# Predictions of a model fitted to DFT for materials that may not exist (not first-principles results)

When Cr2Sn3 (R-3c) is calculated with ML-r²SCAN, the plasma energy is 2.39 eV. We ran ML-r²SCAN on CaSn2Ga (P4/nmm) and found that its ΔE_f is -0.35 eV atom⁻¹. We ran ML-r²SCAN on a dilute Si impurity in Sc (P6/mmm) and found that its E_sol relative to the pure solute element is -1.41 eV. When Sb2Ni2O7 (C2/m) is calculated with ML-GW (G0W0@r²SCAN), the estimated energy gap is 2.44 eV. We ran ML-r²SCAN+rVV10 on Zn(0001)/X1 oxyorthosilicate-type La2SiO5(100) (remark: this method failed a lab check) and found that its interface separation energy is 0.84 J/m^2. We ran ML-r²SCAN+rVV10, quasi-harmonic to first order on AgGeBr3 (P1) and found that its mean linear thermal expansion coefficient at 300 K from r2SCAN is 27.3 ×10⁻⁶ K⁻¹. We ran ML-r²SCAN+rVV10 on Li18H12FPO3 (P-1) and found that its electron effective mass m* is 0.98 m_e. When amorphous silicon lanthanum scandium oxynitride (Si0.48La0.26Sc0.26O1.287N0.302) is calculated with ML-r²SCAN (remark: a learned potential made the glass), the formation energy E_f is -2.97 eV atom⁻¹.